Predictions of a model fitted to DFT for real and hypothetical materials (not first-principles results).

Within ML-r²SCAN, Ca3TeIrPtO10 [P-31c] is found to have a shear modulus μ of 52 GPa.
ZnIrLa [Pnma] was studied in ML-r²SCAN, where its shear modulus μ equals 28.5 GPa.
PdTiNb6 [P-6m2] was studied in ML-r²SCAN, where its shear modulus μ equals 44.1 GPa.
InSbS4 [Imma] was studied in ML-r²SCAN, where its shear modulus μ equals 22.4 GPa.